- a-SiNbTaOx (Si:Nb:Ta = 55:28:17): ML-r²SCAN+rVV10 (remark: a learned potential made the glass) mass density ρm 3.62 g/cm³